Crystal  Space group  System  Functional  Remark  Ionization potential [eV]
Mg2Al2Se5  P-3m1  (0001)-oriented surface  ML-r2SCAN+rVV10  -  5.21
Hg2S2O7·2H2O  P-1  (110)-oriented surface  ML-r2SCAN+rVV10  -  7.56
Rb2BaSnS4  I-42m  (111)-oriented surface  ML-r2SCAN+rVV10  -  4.22
Mg5MnO6  C2/m  (20-1)-oriented surface  ML-r²SCAN  -  3.44
Ho2NiSiO6  P2_1/c  (112)-oriented surface  ML-r2SCAN+U  4f levels left out  6.20
Mg3Te2Se  P3m1  (11-20) surface  ML-r2SCAN+rVV10  -  6.06
CBTSe  Ama2  (010)-oriented surface  ML-r²SCAN  -  4.09
CsGaS2  C2/c  (11-2)-oriented surface  ML-r²SCAN  -  5.18